Predictions of a model fitted to DFT for possibly hypothetical materials:

| formula | space group | theory | lowest volume plasmon energy Ep [eV] |
|---|---|---|---|
| La2Hf3In | R-3m | ML-r2SCAN | 12.9 |
| NiIr4PoGa2 | P4/mmm | ML-r2SCAN | 19.2 |
| Ti4CoCl2 | Cmcm | ML-r2SCAN | 16.9 |
| ZrRu3 | Cmcm | ML-r2SCAN | 10.9 |
| In8CO4N3 | R-3m | ML-r2SCAN | 2.1 |
| CuV2Al | R-3m | ML-r2SCAN | 17.2 |
| Mg7Al14Fe7Sn14Ir | P2/m | ML-r2SCAN | 15.8 |
| La2Y16MgSc2 | C2/m | ML-r2SCAN | 11.5 |
| LiNbIn2 | Fm-3m | ML-r2SCAN | 13.4 |
| Ti5VN3 | C2/m | ML-r2SCAN | 14.5 |
| Ho3IrO | Pm-3m | ML-r2SCAN | 10.8 |
| YMn2Sn | Pmmn | ML-r2SCAN | 14.1 |
| CaRuP5 | P4/mmm | ML-r2SCAN | 19.0 |
| Ti10V2RhW8 | Pca2_1 | ML-r2SCAN | 13.0 |
| Rb2In7Bi | P-4m2 | ML-r2SCAN+rVV10 | 9.9 |
| Sm2Cu2Cd | P4/mbm | ML-r2SCAN+rVV10 | 12.2 |